Values estimated by a neural network for real and hypothetical materials

When AlRh₃Ta₂ (No. 164) is calculated with ML-r²SCAN, the interband imaginary permittivity ε″ at 1.25 eV is 28.9.
We ran ML-r2SCAN+rVV10 on a (10-11)-oriented CsInO₂ surface (No. 166) and found that its isotropic surface stress f (tensile positive) is 1.15 N/m.
We ran ML-r2SCAN shifted to the HSE06 gap on B₅O₉RbSr (No. 14) and found that its photovoltaic efficiency limit of a 0.5 μm film from direct optical transitions is 0.0 %.
We ran ML-r²SCAN on MgV2N3 (P63/mcm) and found that its energy advantage of parallel spin alignment over the best alternative arrangement is -14 meV per magnetic atom.
When CaCo₆Ge₆ (No. 191) is calculated with ML-r²SCAN, the interband imaginary permittivity ε″ at 5 eV is 13.6.
When Co₂Hf₂Sn₂VZr (No. 2) is calculated with ML-r²SCAN, the ν is 0.278.
When NNaNb₂Zr (No. 123) is calculated with ML-r²SCAN, the energy of formation including the spin-orbit interaction is -0.45 eV per atom.
When Br₄Mg₃Ti (No. 65) is calculated with ML-r2SCAN and HSE06, the IIR of the strongest band is 361 km/mol.
We ran ML-HSE on a (110)-oriented La₃O₇W surface (No. 20) (from the bulk band edges) and found that its EA is 2.61 eV.
When CsO₄TlU (No. 107) is calculated with ML-r²SCAN, the r²SCAN energy gap without spin-orbit interaction is 2.16 eV.
When Ga₂Ge₂SrY (No. 164) is calculated with ML-r²SCAN, the cohesive energy per atom is 3.92 eV per atom.
We ran ML-r²SCAN on CaF₇Nb (No. 11) and found that its mean phonon frequency is 300 cm-1.
We ran ML-r²SCAN on As₂BaRu (No. 63) and found that its interband imaginary permittivity ε″ at 5 eV is 7.76.
When Ra2BaTeO6 (Fm-3m) is calculated with ML-r²SCAN, the energy separation to the next conduction band is 1.40 eV.
When AuCs₇Ge₂Pb₆ (No. 12) is calculated with ML-r²SCAN, the net magnetization is 0.000 Bohr magnetons per atom.
We ran ML-r2SCAN+U shifted to the HSE06 gap on MnO₆Sr₂Ti (No. 123) and found that its refractive index at 589 nm is 2.67.